Estimates from a network trained on simulations for materials that may not exist (not simulated directly)

| formula | theory | remark | unrelaxed work of adhesion [J m⁻²] |
|---|---|---|---|
| La3Ir/ZrO2 interface, with 4.5 interfacial O atoms per nm² | ML-DFT (r2SCAN) | a learned potential made the glass | 3.92 |